These calculated values have been blurred a little, so none is exact.

The approximate r2SCAN meta-GGA segregation energy normalized by the number of defects for a Σ7 twist (111) grain boundary in Cu with its roomy atom taken out, in a 2-fold cell is about 0.01 eV.
Here the work of separation for ScVO4(110) on a Ca4Bi2O(001) substrate is given by approximate r2SCAN+rVV10 as 0.78 J m⁻².
For Al0.5Ga0.5N/Al0.3125Ga0.6875N on GaN(10−10) (remark: this method failed a lab check: barrier for holes), we find the approximate HSE06+SOC VBO (first layer − the second layer) to be -0.11 eV.
In this work, the pairing energy for (F_O-Hf_Al) (q = -1) formed from F_O (q = -1) + Hf_Al (q = 0) (positive means attraction) for the complex formed by a fluorine dopant on an oxygen site and a hafnium dopant on an aluminum site (F_O–Hf_Al) in alpha-Al2O3 at the approximate r2SCAN meta-GGA level is about 2.42 eV.
For the Si0.75Ge0.25/Si(110) heterointerface (remark: the alloy is an ordered stand-in), the VBO (Si0.75Ge0.25 − Si) expected from approximate HSE06 hybrid DFT is 0.15 eV.
When the complex formed by a fluorine dopant on an oxygen site and a titanium dopant on a hafnium site (F_O–Ti_Hf) in monoclinic HfO2 is treated with approximate HSE06 hybrid DFT, the pairing energy for (F_O-Ti_Hf) (q = 0) formed from F_O (q = +1) + Ti_Hf (q = -1) (positive means attraction) is 0.63 eV.
Approximate r2SCAN+rVV10 with HSE06 band edges predicts the p-type barrier height for Ag2ZnSnS4(001) covered by tetragonal YSi2(001) (remark: this method failed a lab check: a barrier's change between two metals on one substrate) to be about 0.51 eV.
Entry for InGaAs2(001) [zincblende (100)] covered by MnPt(001) (remark: this method failed a lab check: a barrier's change between two metals on one substrate): approximate r2SCAN+rVV10 with HSE06 band edges n-type barrier height = 0.21 eV.
